Estimates from a network trained on simulations for possibly hypothetical materials (not simulated directly):

Compound & Space group & Theory & Transverse wave speed cT [km/s] \\
\hline
Hf7SnSi2 & No. 139 & ML-r²SCAN & 2.32 \\
PbTi3(P2O7)4 & No. 146 & ML-r²SCAN+U & 3.60 \\
Ba2EuReO6 & No. 225 & ML-r²SCAN & 2.70 \\
Ni10AlB3 & No. 225 & ML-r²SCAN & 3.38 \\
CsLiWSe4 & No. 140 & ML-r²SCAN+rVV10 & 1.39 \\
SrPd2 & No. 227 & ML-r²SCAN & 2.05 \\
Ti4VP8 & No. 194 & ML-r²SCAN & 4.67 \\
ScPd2LuGa2 & P-3m1 & ML-r²SCAN & 2.12 \\
Cu5O4(AsO4)2 & No. 5 & ML-r²SCAN+U & 2.76 \\
Sc5Si2Sb2 & No. 64 & ML-r²SCAN+rVV10 & 3.17 \\
Th3Ga8Pd4Pt & No. 71 & ML-r²SCAN & 2.24 \\
AlSn2B3S10 & P2/c & ML-r²SCAN & 2.70 \\
W3TcSe2S6 & No. 187 & ML-r²SCAN+rVV10 & 2.33 \\
Mg6CrVO8 & No. 123 & ML-r²SCAN+U & 5.33 \\
C12H10Cs2N4O10 & No. 11 & ML-r²SCAN+rVV10 & 1.81 \\
Tm6RhBi2 & No. 189 & ML-r²SCAN+rVV10 & 1.82 \\
LaMgNiMnO6 & No. 123 & ML-r²SCAN+U & 3.90 \\
Zr3Ni2Ge4 & C2/m & ML-r²SCAN & 2.94 \\
Zr6RhGa & No. 200 & ML-r²SCAN & 2.00 \\
Fe7Si7Ni7O19 & No. 2 & ML-r²SCAN & 3.31 \\
Pd5Ir3 & P4mm & ML-r²SCAN & 2.39 \\
La3AuAl3 & No. 12 & ML-r²SCAN & 1.86 \\
Ba5CaAl2Si2Ge3 & No. 38 & ML-r²SCAN & 2.30 \\
Sr5Sn2As & No. 140 & ML-r²SCAN & 2.28 \\
Zn2HgSe4S2F12 & P1 & ML-r²SCAN+rVV10 & 1.55 \\
CuGaIn4Se8 & No. 111 & ML-r²SCAN & 1.86 \\
ZrPt2 & No. 63 & ML-r²SCAN & 1.90 \\
YMgPd4Bi2 & No. 166 & ML-r²SCAN & 1.51 \\
La2Mo3O12 (lanthanum(III) molybdate) & No. 15 & ML-r²SCAN & 2.33 \\
Sr3Al2Ga4 & No. 12 & ML-r²SCAN & 2.74 \\
PdAu4Ga & No. 38 & ML-r²SCAN & 1.123 \\
Ca6Hf2Ni4Rh9 & Pmmn & ML-r²SCAN & 2.33 \\